Task: estimate the ML-HSE06 with spin–orbit coupling result for the InAlP (In content 6.25%)–AlAsP (P content 25%) heterointerface, coherently strained to (110)-oriented GaP (remark: this method failed a lab check).
Answer: electron barrier from the first layer into the second -0.1 eV

Q: What does ML-HSE06 with spin–orbit coupling give for the GaAsP (P content 87.5%)–ZnSe heterointerface, coherently strained to (110)-oriented In0.012Al0.988As (remark: this method failed a lab check)?
A: The hole barrier from the first layer into the second is 0.7 eV.

Task: estimate the ML-r2SCAN with hybrid band edges result for amorphous Y1O0.91N0.39 on monolayer WSe2 (remark: a learned potential made the glass; this method failed a lab check).
Answer: electron barrier 2.1 eV

Task: estimate the ML-r2SCAN+rVV10 result for an Ir (100) contact to ML WSSe (S side down).
Answer: unrelaxed work of separation 1.6 J/m²

Task: estimate the ML-r²SCAN result for rhombohedral BaPbTeIF in R-3m.
Answer: shear modulus 13 GPa

Task: estimate the ML-r²SCAN result for a crystalline AlTa electrode on HfO2, with 7 O/nm² at the interface (remark: a learned potential made the glass; this method failed a lab check).
Answer: effective work function 3.7 eV

Q: What does ML-r²SCAN give for the (110) surface of V5In2 in I4/mmm?
A: The work function is 4.5 eV.

Q: What does ML-r²SCAN give for orthorhombic Ba2CdS3 in Pnma?
A: The electronic permittivity is 5.1.

Q: What does ML-r2SCAN+rVV10 give for monoclinic KTlGeSe3 in C2/m?
A: The mean electron mass is 0.9 electron masses.

Task: estimate the ML-r²SCAN result for monoclinic Ag2TeSeS2 in Cc.
Answer: bulk modulus 27 GPa

Q: What does ML-r2SCAN+rVV10 give for Sn–Ga–Zn–In–O glass (17.9 at.% Sn, 10.8 at.% Ga, 4.9 at.% Zn, 3.7 at.% In and 62.6 at.% O) (remark: a learned potential made the glass)?
A: The Young's modulus is 123 GPa.

Task: estimate the ML model of a dielectric-dependent hybrid with spin–orbit coupling result for the β-(Al0.75Ga0.25)2O3–β-(Al0.375Ga0.625)2O3 heterointerface, coherently strained to (010)-oriented β-Al0.5Ga1.5O3 (remark: this method failed a lab check).
Answer: electron barrier from the first layer into the second -0.7 eV